Predictions of a model fitted to DFT for real and hypothetical materials (not simulated directly):

Ni2Nb3W in Cmmm
functional: ML-r²SCAN
interband ε_2 at 2 eV: 30

LiNRuGa in Pmmm
functional: ML-r²SCAN
interband ε_2 at 2 eV: 11

Y3Ti12In3Cu3Ir2 in C2
functional: ML-r²SCAN
interband ε_2 at 2 eV: 20

Ba10ZnCuPd4Rh4 in P4/mmm
functional: ML-r²SCAN
interband ε_2 at 2 eV: 16

Hf9Mo4O3 in P63/mmc
functional: ML-r²SCAN
interband ε_2 at 2 eV: 24

La2Fe2Si3 in C2/m
functional: ML-r²SCAN
interband ε_2 at 2 eV: 18

Zr6VZn5 in Immm
functional: ML-r²SCAN
interband ε_2 at 2 eV: 24

K2Rh5Bi4 in Fmmm
functional: ML-r²SCAN
interband ε_2 at 2 eV: 14

Eu2PdGa7 in P-4m2
functional: ML-r²SCAN
interband ε_2 at 2 eV: 26

Ta2RhGa3 in P63/mmc
functional: ML-r²SCAN
interband ε_2 at 2 eV: 19

YScCu2Ni6 in Fm-3m
functional: ML-r²SCAN
interband ε_2 at 2 eV: 22

Mg15B in P-6m2
functional: ML-r²SCAN
interband ε_2 at 2 eV: 11

Ba6Y3Zn7Ag9 in Pmmm
functional: ML-r²SCAN
interband ε_2 at 2 eV: 10

MgAl5P2 in Immm
functional: ML-r²SCAN
interband ε_2 at 2 eV: 27

Mg6FZn2 in P-62m
functional: ML-r²SCAN
interband ε_2 at 2 eV: 20

Bi3Tl2Se2 in R-3m
functional: ML-r²SCAN
interband ε_2 at 2 eV: 24